A fitted model's guesses for possibly hypothetical materials (not simulated directly):

| compound | method | remark | adhesion energy Wad (capped at twice the metal's surface energy) [J/m²] |
|---|---|---|---|
| film of titanium aluminide (101) on sodium fluoride (110) (rock salt structure) | ML-r²SCAN+rVV10 | this method failed a lab check | 0.82 |